Estimates for ideal, clean interfaces

formula	functional	remark	work of separation W<sub>sep</sub> [J/m2]
Fd-3m NdPt2(100) on Fm-3m Li2Te(110)	ML-estimated r²SCAN+rVV10	this method failed a lab check: work of separation	1.2
P<sub>2</sub>O<sub>5</sub>(100)/AgBr(110) interface	ML-estimated r²SCAN+rVV10	-	0.18
Rh(111)/B-type pentoxide-type Ta<sub>2</sub>O<sub>5</sub>(100)	ML-estimated r²SCAN+rVV10	this method failed a lab check: a work of adhesion's change between two substrates	1.25
Fm-3m AcH2(111) on P63/mmc BN(0001)	ML-estimated r²SCAN+rVV10	this method failed a lab check: work of separation	0.22
Im-3m W(110) on Cmcm DyCl3(010)	ML-estimated r²SCAN+rVV10	this method failed a lab check: work of separation	0.73
Zn(0001)/CuAl2-type Ni<sub>2</sub>B(101)	ML-estimated r²SCAN+rVV10	this method has passed no lab check, and failed one on pairs that react	3.11
R-3m CuRhO2(10-14) on R-3m CuInO2(01-12)	ML-estimated r²SCAN+rVV10	-	1.21
PtSe<sub>2</sub>(0001)/Pt<sub>2</sub>Ge(10-10) interface	ML-estimated r²SCAN+rVV10	-	1.36
MoP(0001)/TiSi<sub>2</sub>(001) [Cmcm] interface	ML-estimated r²SCAN+rVV10	-	4.85
Pm-3m CsCl(100) on Fm-3m Li2O(111)	ML-estimated r²SCAN+rVV10	-	0.26
LaMg(100)/Nb<sub>2</sub>C(011) interface	ML-estimated r²SCAN+rVV10	-	2.34
InGaO<sub>3</sub>(10-10)/Nd<sub>2</sub>O<sub>2</sub>S(0001) interface	ML-estimated r²SCAN+rVV10	-	1.18
Sc<sub>2</sub>C(01-11)/Te<sub>2</sub>SO<sub>7</sub>(010) interface	ML-estimated r²SCAN+rVV10	this method failed a lab check: work of separation	1.35
Fd-3m Pd13Te3(100) on P4/mmm FePt(001)	ML-estimated r²SCAN+rVV10	-	3.87
PbBr<sub>2</sub>(100)/cubic GeTe(100) interface	ML-estimated r²SCAN+rVV10	-	0.2
ZrC(100)/Pt<sub>2</sub>Ge<sub>3</sub>(201) interface	ML-estimated r²SCAN+rVV10	-	2.32
PdTe(10-10)/WSi<sub>2</sub>(001) interface	ML-estimated r²SCAN+rVV10	-	1.33
Nb<sub>3</sub>Te(111)/ThS<sub>2</sub>(001) interface	ML-estimated r²SCAN+rVV10	this method failed a lab check: work of separation	1.99
TiSb<sub>2</sub>(110)/CdAs<sub>2</sub>(110) interface	ML-estimated r²SCAN+rVV10	this method failed a lab check: work of separation	0.95
Pm-3m YbPd(111) on Fm-3m DyH2(111)	ML-estimated r²SCAN+rVV10	-	1.7
B<sub>13</sub>C<sub>2</sub>(01-12)/SiO<sub>2</sub>(101) [P4<sub>1</sub>2<sub>1</sub>2] interface	ML-estimated r²SCAN+rVV10	this method failed a lab check: work of separation	2.76
TiC(100)/AuSn<sub>4</sub>(010) interface	ML-estimated r²SCAN+rVV10	-	1.35
Pt<sub>3</sub>Sn(111)/Si-terminated W5Si3-type W<sub>5</sub>Si<sub>3</sub>(110)	ML-estimated r²SCAN+rVV10	this method has passed no lab check, and failed one on pairs that react	2.91
Sc<sub>5</sub>Ge<sub>3</sub>(0001)/CaGe<sub>2</sub>O<sub>5</sub>(010) interface	ML-estimated r²SCAN+rVV10	this method failed a lab check: work of separation	1.62